Compound & Space group & Case & Theory & Remark & Result \\
\hline
orthorhombic V12FeCo3 & Pmmm & - & ML-r2SCAN meta-GGA & - & plasma frequency 2.89 eV \\
tetragonal Sn & I41/amd & Se in dilute solid solution & ML-r2SCAN meta-GGA & - & heat of solution from its element -0.20 eV \\
HgSc2S4 & Pnma & S vacancy & ML-HSE06 hybrid DFT & further charges may be stable & transition level above valence band (+1/0) 1.35 eV \\
monoclinic CuBi2O4 & P21/c & - & ML-r2SCAN+U & - & bulk modulus 51.0 GPa \\